# A fitted model's guesses for real and hypothetical materials (not simulated directly)

## CrB-type nickel monoboride (111) deposited on monoclinic tantalum pentoxide (100)
ML-r2SCAN+rVV10 with HSE06 band edges results
remark: this method failed a lab check
electron barrier: 0.76 eV

## rhombohedral nickel(II) sulfide (02-21) deposited on triclinic In4Sn3O12(001)
ML-r2SCAN+rVV10 with HSE06 band edges results
remark: this method failed a lab check
electron barrier: -0.10 eV